ML estimates

According to ML-RPBE, the (100) surface of VNiPd (Pmmn) has an adsorption energy of H by RPBE of -0.56 eV.

According to ML-HSE06 with spin–orbit coupling, the ZnCdSe (Zn fraction 0.6875)–AlAs heterointerface, coherently strained to (001)-oriented GaAs (remark: this method failed a lab check) has an electron barrier from the first layer into the second of 0.45 eV.

At the ML-DFT-HSE06 level, SbGaTeO6 (#149) shows an electronic permittivity of 4.63.

At the ML-DFT-r2SCAN level, BaHgZn2S4 (#82) (temperature: 300) shows a mean lattice thermal conductivity with one isotope of each element at 300 K by the Boltzmann equation in r2SCAN of 0.80 W/(m K).

According to ML-DFT-r2SCAN, a dilute Cu solute in In (#139) has a heat of solution from its element of 0.77 eV.

According to ML-DFT-r2SCAN, amorphous Fe77Nb11Ta12 (remark: a learned potential made the glass) has a formation energy of 0.14 eV/atom.

At the ML-DFT-r2SCAN level, a (10-10)-oriented Sr2Al2Ga2Ir3Au3 surface (#191) shows a surface energy of 1.10 J/m2.

According to ML-r2SCAN+rVV10, Ti2N (110) covered by La (001) (remark: this method failed a lab check) has a work of separation of 2.50 J/m².

According to ML-r2SCAN+rVV10 with HSE06 band edges, the Cr2AlC (0001)/B6O (01-12) interface (remark: this method failed a lab check) has an electron barrier of 1.02 eV.

According to ML-r2SCAN+rVV10, AlSb (#12) has a predicted band gap of 1.08 eV.

At the ML-DFT-r2SCAN level, CoSn2PO4 (Cm) shows an electronic permittivity by r2SCAN of 6.24.

According to ML-r2SCAN+rVV10 with HSE06 band edges, La-ended La2SiO5 (010) covered by Sn (100) has an electron barrier of 2.42 eV.

At the ML-r2SCAN with HSE06 band edges level, the interface between Ca2In and N-terminated diamond (001) (remark: this method failed a lab check) shows an electron barrier of 3.50 eV.

According to ML-r2SCAN+U+rVV10, Zn3(O2)4(PO4)2 (#36) has a mean electron effective mass of 16.3 m_e.

At the ML-DFT-r2SCAN level, NiGa on GaN(10-10) shows an interface energy of 1.41 J/m².

At the ML-DFT-r2SCAN level, LaTaGeO6 (P312) shows an electronic permittivity of 4.08.

At the ML-r2SCAN+rVV10 with HSE06 band edges level, S vacancy in Ag8GeS6 (Pm) (remark: further charges may be stable) shows a transition level above valence band (+1/0) of 0.67 eV.

According to ML-DFT-r2SCAN, Ca2Ag2Ga (#71) has a plasma frequency of 4.38 eV.

At the ML-DFT-r2SCAN level, a neutral N vacancy in MnB6N8 (Imm2) (N-rich) shows a formation energy of 2.51 eV.

At the ML-r2SCAN+rVV10 with HSE06 band edges level, the AlSb (110)/rhombohedral GeTe (11-20) heterojunction, lattice match 2 shows a valence offset (film less substrate) of -0.37 eV.

At the ML-DFT-r2SCAN level, CdZnAlAsSe2 (P2) shows a bulk modulus of 60 GPa.

According to ML-r2SCAN+rVV10 with HSE06 band edges, the ZrAl3 (001)/rhombohedral LaAlO3 (01-12) interface (remark: this method failed a lab check) has an electron barrier of 1.90 eV.

At the ML-DFT-HSE06 level, ordered CdSe0.5S0.5 (#115) shows a predicted band gap of 1.77 eV.

At the ML-r2SCAN+rVV10 level, P63/mmc Ti(0001) on Pmn21 Cu3PSe4(110) (remark: this method failed a lab check) shows a work of separation of 3.34 J/m².